Crystal & Symmetry & Method & Static εr \\
\hline
TiCoAs & F-43m, #216 & ML-r2SCAN & 27.3 \\
In2SnO5 & Pnma & ML-HSE06 & 20.8 \\
ZnAuPS₄ & I-4m2, #119 & ML-r2SCAN and r2SCAN+rVV10 & 10.2 \\
CsAlP₂SeS₆ & C2, #5 & ML-r2SCAN+rVV10 & 7.4 \\
lanthanum gallium garnet (La₃Ga₅O₁₂) & Ia-3d, #230 & ML-r2SCANh & 13.3 \\
Cd8Be8O15Se & C2 & ML-r2SCAN & 10.9 \\
Nb₂CdSn₃S₆O₄ & P2₁, #4 & ML-r2SCAN & 25.6 \\
calcium indium oxide (CaIn₂O₄) & P2₁, #4 & ML-r2SCAN & 14.2 \\